Surrogate-model predictions for known or invented materials.

When amorphous lanthanum aluminum oxynitride (La0.71Al0.29O1.348N0.101) is calculated with ML-DFT-r2SCAN (remark: a learned potential made the glass), the formation energy is -3.2 eV/atom.
When a-Si0.86Y0.07Ge0.07O1.96 is calculated with ML-DFT-r2SCAN (remark: a learned potential made the glass), the formation energy is -2.9 eV/atom.
When a-Te0.45S0.43Ga0.12 is calculated with ML-r2SCAN+D3 (remark: a learned potential made the glass), the formation energy is -0.2 eV/atom.
We ran ML-DFT-r2SCAN on amorphous Al55Mg28Si10Ti7 oxide (remark: a learned potential made the glass) and found that its formation energy is -3.0 eV/atom.
When amorphous As28Te10Ge5S57 is calculated with ML-r2SCAN+D3 (remark: a learned potential made the glass), the formation energy is -0.1 eV/atom.
We ran ML-r2SCAN+D3 on a-Se0.83Mn0.17 (remark: a learned potential made the glass) and found that its formation energy is -0.2 eV/atom.
We ran ML-DFT-r2SCAN on amorphous aluminum silicon oxynitride (Al0.72Si0.28O0.925N0.477) (remark: a learned potential made the glass) and found that its formation energy is -2.4 eV/atom.
We ran ML-DFT-r2SCAN on amorphous As63Ho37 oxynitride with 27% N (remark: a learned potential made the glass) and found that its formation energy is -2.0 eV/atom.
When a-Sb0.6As0.29Ga0.11 is calculated with ML-r2SCAN+D3 (remark: a learned potential made the glass), the formation energy is -0.1 eV/atom.
When amorphous Ge28As20Ga3Te11S38 is calculated with ML-r2SCAN+D3 (remark: a learned potential made the glass), the formation energy is -0.1 eV/atom.
We ran ML-r2SCAN+D3 on a-S0.64Se0.2As0.16 (remark: a learned potential made the glass) and found that its formation energy is 0.0 eV/atom.
We ran ML-DFT-r2SCAN on amorphous Al61Si33Sr6 oxynitride with 29% N (remark: a learned potential made the glass) and found that its formation energy is -2.5 eV/atom.
When amorphous As11Ge3Se86 is calculated with ML-r2SCAN+D3 (remark: a learned potential made the glass), the formation energy is 0.0 eV/atom.
When a-Se0.66Ge0.23As0.11 is calculated with ML-r2SCAN+D3 (remark: a learned potential made the glass), the formation energy is -0.1 eV/atom.
We ran ML-DFT-r2SCAN on amorphous silicon titanium oxynitride (Si0.81Ti0.19O1.43N0.38) (remark: a learned potential made the glass) and found that its formation energy is -2.5 eV/atom.
When a-As0.49Te0.31Se0.2 is calculated with ML-r2SCAN+D3 (remark: a learned potential made the glass), the formation energy is 0.1 eV/atom.